Predictions of a model fitted to DFT:

We ran ML-r2SCAN on a single S ↔ K site swap in K₂GeS₆O₂₁ (space group P3̄, #147) (charge: 0) and found that its energy to exchange two nearby atoms is 6.24 eV. When Li₂Ca₈O₉ (space group R3̄m, #166) is calculated with ML-r2SCAN (remark: without LO-TO splitting), the highest zone-center phonon is 595 cm⁻¹. We ran ML-r2SCAN on Ba₂SrZnO₂S₂ (space group P3m1, #156) and found that its electron effective mass is 0.40 electron masses. When the (132) surface of Ca3W2O9 (space group C2/c) (from the bulk band edges) is calculated with ML-HSE06, the ionization energy is 8.00 eV. We ran ML-HSE06 with spin–orbit coupling on the In₀.₅Ga₀.₅As₀.₉₃₇₅Sb₀.₀₆₂₅/InAs interface grown on GaAs(110) (remark: this method failed a lab check) and found that its electron barrier from the first layer into the second is -0.24 eV. When Ba₂ScBiO₆ (space group P2₁/c, #14) is calculated with ML-r2SCAN, the bulk modulus is 133 GPa. When Zr(0001)/1L MoTe₂ is calculated with ML-r2SCAN+rVV10, the unrelaxed work of separation is 1.67 J/m². When CsNaTaSbF₁₂ (space group P1̄, #2) is calculated with ML-r2SCAN+rVV10, the shear modulus is 8.8 GPa. We ran ML-r2SCAN on BiW₂Se₃SBr₂Cl (space group P1̄, #2) and found that its bulk modulus is 21.5 GPa. We ran ML-r2SCAN+rVV10 on ordered RbCl₀.₂₅Br₀.₇₅ (space group Cmmm, #65) and found that its electron effective mass is 0.40 electron masses. We ran ML-r2SCAN on AsH2NO2 (space group F-43m) and found that its bulk modulus is 43.3 GPa. We ran ML-r2SCAN+rVV10 on Zn₂Si₂SbP₃ (space group C2, #5) and found that its hole mass is 0.36 m_e. When melt-quenched amorphous Hf-Ti-O-N (cation ratio Hf:Ti = 57:43, N/(N+O) = 0.4) is calculated with ML-r2SCAN+rVV10 (remark: a learned potential made the glass), the formation energy is -2.76 eV/atom. When Hf₆Zn₃GaN₄ (space group C2/m, #12) is calculated with ML-r2SCAN, the formation energy is -1.20 eV per atom. We ran ML-r2SCAN+rVV10 on NaAlSiS₄ (space group I4̄, #82) and found that its hole mass is 2.80 m_e. When Rb₂TcClBr₅ (space group I4mm, #107) is calculated with ML-r2SCAN+rVV10, the predicted band gap is 1.79 eV. When R-3m Th3N4(0001) on Pbcn AlTaO4(010) is calculated with ML-r2SCAN+rVV10 with HSE06 band edges, the valence offset (film less substrate) is 2.74 eV. When amorphous As50La50 oxide is calculated with ML-r2SCAN (remark: a learned potential made the glass), the formation energy is -2.82 eV/atom. We ran ML-r2SCAN+rVV10 on C4H8F4MoN2O4Mg (space group P3121) and found that its formation energy is -1.29 eV per atom. When Cr₄GaSb₃ (space group P6₃/mmc, #194) is calculated with ML-r2SCAN, the predicted band gap is 0.00 eV. We ran ML-r2SCAN on BaAgScOS₂ (space group P2₁/m, #11) and found that its electron effective mass is 1.01 electron masses. We ran ML-r2SCAN on Ga6Pd2Ag (space group P-31m) and found that its phonon-limited resistivity at 300 K is 19.0 μΩ cm. When SrPrH₁₂N₁₀O₁₆ (space group C2/m, #12) is calculated with ML-r2SCAN+rVV10, the bulk modulus is 33.9 GPa. We ran ML-r2SCAN with hybrid band edges on amorphous Tm0.8Tb0.2O1.5 on monolayer MoSe2 (remark: a learned potential made the glass; this method failed a lab check; 4f levels left out) and found that its electron barrier is 2.87 eV.